AlGaAs (Al fraction 0.625)/InAlP (In fraction 0.5) heterostructure grown on AlAs0.9375P0.0625(110) by ML-HSE06 + SOC (remark: this method failed a lab check) → valence band offset of the first layer with respect to the second layer 0.42 eV
Zn0.3125Mg0.6875S0.0625Te0.9375/Hg0.375Cd0.625S0.3125Te0.6875 heterostructure grown on CdTe(001) by ML-HSE06 + SOC (remark: this method failed a lab check) → valence band offset of the first layer with respect to the second layer -0.41 eV
In0.1875Ga0.8125Sb/AlAs0.0625Sb0.9375 on GaSb(110) by ML-HSE06 + SOC (remark: this method failed a lab check) → valence band offset of the first layer with respect to the second layer 0.55 eV
MgSTe (Te fraction 0.4375)/AlAsSb (Sb fraction 0.6875) heterostructure grown on GaSb(001) by ML-HSE06 + SOC (remark: this method failed a lab check) → valence band offset of the first layer with respect to the second layer -1.35 eV
AlGaN (Al fraction 0.8125)/In0.0625Al0.375Ga0.5625N heterostructure grown on GaN(0001) by ML-HSE06 + SOC (remark: this method failed a lab check) → valence band offset of the first layer with respect to the second layer -0.26 eV
ZnCdSe (Zn fraction 0.6875)/SiGe (Ge fraction 0.8125) heterostructure grown on Si0.28125Ge0.71875(110) by ML-HSE06 + SOC (remark: this method failed a lab check) → valence band offset of the first layer with respect to the second layer -1.22 eV
In0.5Al0.1875Ga0.3125As/ZnSeTe (Te fraction 0.625) heterostructure grown on AlAs0.875P0.125(001) by ML-HSE06 + SOC (remark: this method failed a lab check) → valence band offset of the first layer with respect to the second layer 0.08 eV
In0.125Al0.5625Ga0.3125N/ZnO heterostructure grown on Al0.9375Ga0.0625N(0001) by ML-HSE06 + SOC (remark: this method failed a lab check) → valence band offset of the first layer with respect to the second layer -0.35 eV
Al0.125Ga0.875P/Al0.8125Ga0.1875As0.25P0.75 on GaAs(110) by ML-HSE06 + SOC (remark: this method failed a lab check) → valence band offset of the first layer with respect to the second layer 0.30 eV
Zn0.375Cd0.625Se/In0.6875Ga0.3125As0.6875Sb0.3125 on AlSb(001) by ML-HSE06 + SOC (remark: this method failed a lab check) → valence band offset of the first layer with respect to the second layer -0.98 eV
Si0.5625Ge0.40625Sn0.03125/Zn heterostructure grown on Si0.75Ge0.25(110) by ML-HSE06 + SOC (remark: this method failed a lab check) → valence band offset of the first layer with respect to the second layer 0.32 eV
In0.4375Al0.3125Ga0.25P/Al0.125Ga0.875As0.9375P0.0625 on AlAs(110) by ML-HSE06 + SOC (remark: this method failed a lab check) → valence band offset of the first layer with respect to the second layer -0.56 eV
InPSb (Sb fraction 0.25)/CdSSe (Se fraction 0.375) heterostructure grown on InAs(001) by ML-HSE06 + SOC (remark: this method failed a lab check) → valence band offset of the first layer with respect to the second layer 1.02 eV
CdMgSe (Cd fraction 0.75)/MgTe heterostructure grown on GaSb(110) by ML-HSE06 + SOC (remark: this method failed a lab check) → valence band offset of the first layer with respect to the second layer -0.52 eV
InAs/In0.4375Ga0.5625As0.75Sb0.25 heterostructure grown on InAs(001) by ML-HSE06 + SOC (remark: this method failed a lab check) → valence band offset of the first layer with respect to the second layer -0.31 eV
Al0.625Ga0.375As0.8125Sb0.1875/In0.5625Al0.375Ga0.0625P heterostructure grown on GaAs(110) by ML-HSE06 + SOC (remark: this method failed a lab check) → valence band offset of the first layer with respect to the second layer 0.67 eV
In0.875Ga0.125As0.5Sb0.5/In0.1875Al0.8125As0.9375Sb0.0625 heterostructure grown on GaSb(001) by ML-HSE06 + SOC (remark: this method failed a lab check) → valence band offset of the first layer with respect to the second layer 0.53 eV
In0.25Al0.75As0.4375P0.5625/AlAs heterostructure grown on Al0.375Ga0.625As(001) by ML-HSE06 + SOC (remark: this method failed a lab check) → valence band offset of the first layer with respect to the second layer -0.08 eV
In0.4375Al0.1875Ga0.375As/In0.25Al0.25Ga0.5As on GaAs(001) by ML-HSE06 + SOC (remark: this method failed a lab check) → valence band offset of the first layer with respect to the second layer 0.08 eV
GaAs/GaPSb (Sb fraction 0.75) heterostructure grown on GaAs0.0625Sb0.9375(001) by ML-HSE06 + SOC (remark: this method failed a lab check) → valence band offset of the first layer with respect to the second layer -0.17 eV
InAlSb (In fraction 0.5)/AlGaSb (Al fraction 0.6875) heterostructure grown on InP(001) by ML-HSE06 + SOC (remark: this method failed a lab check) → valence band offset of the first layer with respect to the second layer 0.23 eV
In0.375Al0.375Ga0.25As/ZnMgS (Zn fraction 0.5) heterostructure grown on GaAs(110) by ML-HSE06 + SOC (remark: this method failed a lab check) → valence band offset of the first layer with respect to the second layer 2.04 eV
InGaAs (In fraction 0.875)/AlAs heterostructure grown on InP(001) by ML-HSE06 + SOC (remark: this method failed a lab check) → valence band offset of the first layer with respect to the second layer 0.50 eV
InAsP (P fraction 0.375)/AlGaSb (Al fraction 0.5625) heterostructure grown on GaSb(001) by ML-HSE06 + SOC (remark: this method failed a lab check) → valence band offset of the first layer with respect to the second layer -0.44 eV
GaAsP (P fraction 0.5)/MgSTe (Te fraction 0.375) heterostructure grown on CdSe0.75Te0.25(001) by ML-HSE06 + SOC (remark: this method failed a lab check) → valence band offset of the first layer with respect to the second layer 1.10 eV
In0.625Al0.375As0.3125P0.6875/AlP heterostructure grown on In0.375Al0.625As(001) by ML-HSE06 + SOC (remark: this method failed a lab check) → valence band offset of the first layer with respect to the second layer 0.19 eV
InP/GaAs0.125P0.5625Sb0.3125 heterostructure grown on InP(001) by ML-HSE06 + SOC (remark: this method failed a lab check) → valence band offset of the first layer with respect to the second layer -0.70 eV
In0.0625Al0.1875Ga0.75As/GaPSb (Sb fraction 0.75) heterostructure grown on InP(001) by ML-HSE06 + SOC (remark: this method failed a lab check) → valence band offset of the first layer with respect to the second layer -0.49 eV
In0.5Ga0.5P/In0.375Al0.0625Ga0.5625As0.625P0.375 on GaAs0.5P0.5(110) by ML-HSE06 + SOC (remark: this method failed a lab check) → valence band offset of the first layer with respect to the second layer -0.41 eV
In0.25Ga0.75As0.75Sb0.25/InAs0.625P0.375 on GaAs0.25Sb0.75(001) by ML-HSE06 + SOC (remark: this method failed a lab check) → valence band offset of the first layer with respect to the second layer 0.43 eV
Al0.625Ga0.375P0.625Sb0.375/CdMgS (Cd fraction 0.8125) heterostructure grown on InP(110) by ML-HSE06 + SOC (remark: this method failed a lab check) → valence band offset of the first layer with respect to the second layer 1.71 eV
Al0.9375Ga0.0625N/In0.25Al0.625Ga0.125N on GaN(0001) by ML-HSE06 + SOC (remark: this method failed a lab check) → valence band offset of the first layer with respect to the second layer -0.38 eV